Estimated by a model fitted to DFT

Al1 N1, Sn–Na complex (Sn(Al)–Na(Al))
functional: ML-predicted HSE06
binding energy (positive if they attract) (Na_Al(-2) + Sn_Al(-1) → Na_Al–Sn_Al(-3)): -0.53 eV

HfZrO4 [Pc], interstitial Cr next to interstitial Na, an ordered alloy
functional: estimated HSE06
binding energy (positive if they attract) (Cr_i(+3) + Na_i(+1) → Cr_i–Na_i(+4)): -0.32 eV